Throughout this document, values are a machine-learned model's estimates of what the named functional would produce, not calculations or measurements. Some random noise has been added.

[ML-HSE06] The association energy (energy released on pairing, with all species neutral) for the first-neighbour pair formed by Ca on the W sublattice and the N adatom in monolayer WSe2 is 0.4 eV.
Note that the ML-r2SCAN interface segregation energy (lowest-energy interface site minus semiconductor bulk site) for one S atom in an interstitial position at the interface of SiGe(110) with an overlayer of IrSi (remark: an idealized interface) is -2.6 eV.
For a single Au atom replacing Mo in the first coordination shell of an extra Mn atom on the monolayer in monolayer MoS2 (remark: all defects neutral), we find the ML-HSE06 binding energy to be 4.28 eV.
Property: relaxed work of separation (cost per unit area of detaching the film, with the impurity on the more favourable face); system: the Fe(110)/ZrO2(001) (baddeleyite structure) junction incorporating 13.0 atoms/nm² of H (remark: not checked against measurements); ML-r2SCAN value: about 0.02 J/m².
